Surrogate-model predictions

Formula; Symmetry; System; Functional; Result
diamond-cubic germanium; Fd-3m, No. 227; defect pair of a substitutional As impurity and a substitutional Y impurity; surrogate HSE06; binding energy (positive if they attract) (As_Ge(+1) + Y_Ge(-1) → As_Ge–Y_Ge(0)) 0.8 eV
alpha-quartz silicon(IV) oxide; -; defect pair of Si-site B and interstitial N; ML-predicted HSE06; binding energy (positive if they attract) (between neutral defects) 3.47 eV
monoclinic zirconium oxide; P21/c, No. 14; defect pair of Zr-site Ba and Zr-site Hf; ML-HSE06; binding energy (positive if they attract) (between neutral defects) 0.04 eV
cubic indium monophosphide; F-43m, No. 216; defect pair of In-site Ca and a P-on-In antisite; surrogate HSE06; binding energy (positive if they attract) (Fermi level at the valence band's top) 0.77 eV
ferroelectric orthorhombic hafnium dioxide; -; defect pair of an O self-interstitial and interstitial vanadium; ML-HSE06; binding energy (positive if they attract) (O_i(-2) + vanadium_i(-1) → O_i–vanadium_i(-3)) 0.23 eV
HfZrO4 (hafnium zirconate); Pc, No. 7; defect pair of Hf-site Sc and Zr-site Ti, alloy with ordered site occupancy; ML-estimated HSE06; binding energy (positive if they attract) (Sc_Hf(0) + Ti_Zr(0) → Sc_Hf–Ti_Zr(0)) 0.14 eV
diamond cubic Si; Fd-3m; N on Si's site next to vanadium (V, which isn't a vacancy) on Si's site; estimated HSE06; binding energy (positive if they attract) (N_Si(-1) + vanadium_Si(0) → N_Si–vanadium_Si(-1)) 1.59 eV
quartz-type germanium oxide; -; defect pair of Ge-site Hf and interstitial K; ML-HSE06; binding energy (positive if they attract) (Hf_Ge(0) + K_i(+1) → Hf_Ge–K_i(+1)) 0.25 eV
beta-gallia; C2/m, No. 12; defect pair of Ga-site Ge and O-site P; ML-estimated HSE06; binding energy (positive if they attract) (Ge_Ga(+1) + P_O(+1) → Ge_Ga–P_O(+2)) -0.27 eV
anatase (titanium(IV) oxide); -; defect pair of O-site F and interstitial Fe; ML-predicted HSE06; binding energy (positive if they attract) (F_O(+1) + Fe_i(+2) → F_O–Fe_i(+3)) -0.23 eV
ZB gallium monoarsenide; -; defect pair of interstitial Mn and interstitial Na; ML-estimated HSE06; binding energy (positive if they attract) (between neutral defects) 0.17 eV
4H-SiC; P63mc; In on Si's site next to interstitial C; estimated HSE06; binding energy (positive if they attract) (Fermi level at mid-gap) 0.81 eV
α-tin(II) oxide; P4/nmm, No. 129; defect pair of O-site C and interstitial Mn; ML-HSE06; binding energy (positive if they attract) (C_O(0) + Mn_i(+3) → C_O–Mn_i(+3)) 1.01 eV
C; Fd-3m; Si on C's site next to interstitial Be; ML-predicted HSE06; binding energy (positive if they attract) (Fermi level at the conduction band's bottom) 0.08 eV
wurtzite GaN; P63mc; Ge on Ga's site next to Mn on Ga's site; ML-predicted HSE06; binding energy (positive if they attract) (Ge_Ga(+1) + Mn_Ga(0) → Ge_Ga–Mn_Ga(+1)) 0.09 eV
InGaZnO4; P2/m; P on O's site next to interstitial N, an ordered alloy; ML-HSE06; binding energy (positive if they attract) (between neutral defects) 1.17 eV